| Compound | Space group | Case | Functional | Surface energy [J/m2] |
|---|---|---|---|---|
| orthorhombic Cd3Nb2O8 | Cmce | (100) facet | ML-r2SCAN+rVV10 | 0.8 |
| tetragonal lithium strontium orthosilicate | I-42m | (102) facet | ML-r2SCAN | 1.1 |
| triclinic Hf2Ag5BSe6S2 | P-1 | (10-1) facet | ML-r2SCAN+rVV10 | 0.4 |
| cubic KBa2BrO6 | Fm-3m | (100) facet | ML-r2SCAN | 0.6 |
| cubic RaTaO3 | Pm-3m | (211) facet | ML-r2SCAN | 1.2 |
| monoclinic calcium peroxide | C2/c | (10-1) facet | ML-r2SCAN | 0.6 |
| In4Te3Se3 | Cm | (010) surface | ML-r2SCAN+D4 | 0.4 |
| MgPo | R-3m | (10-11) surface | ML-r2SCAN | 0.3 |
| Mn2Fe3Ge3 | C2/m | (010) surface | ML-r2SCAN | 1.3 |
| tetragonal CeRhGe3 | I4mm | (110) facet | ML-r2SCAN | 1.1 |
| rhombohedral iridium(III) selenide | R-3c | (01-12) facet | ML-r2SCAN+rVV10 | 1.1 |
| orthorhombic ScCuZn | Amm2 | (120) facet | ML-r2SCAN | 1.5 |
| cubic Mg2ZnW | Fm-3m | (311) facet | ML-r2SCAN+rVV10 | 1.3 |
| rhombohedral Cs6OBr4 | R-3c | (13-41) facet | ML-r2SCAN+rVV10 | 0.2 |
| tetragonal ordered Ga0.2Al0.8Sb | I-4 | (103) facet | ML-r2SCAN | 0.7 |
| orthorhombic LuAuSi | Pnma | (210) facet | ML-PBEsol | 1.3 |
| hexagonal YHf2B6 | P6/mmm | (11-26) facet | ML-r2SCAN | 2.9 |
| tetragonal Mg2IrBi | P4/mmm | (001) facet | ML-r2SCAN | 0.3 |
| tetragonal HfTaNb2S2 | P4mm | (100) facet | ML-r2SCAN+rVV10 | 1.9 |
| La4Pd3Pb4 | R3 | (10-17) surface | ML-r2SCAN | 0.9 |
| tetragonal Ta3W2SiNi2 | I4cm | (101) facet | ML-r2SCAN | 3.0 |
| Fr2Mg11Cd4Te16 | Cm | (131) surface | ML-r2SCAN | 0.3 |
| orthorhombic Mg2Cu6Sn3 | Ibam | (130) facet | ML-r2SCAN | 0.9 |
| YHoZn2Ag2Ir2 | P1 | (001) surface | ML-r2SCAN | 1.2 |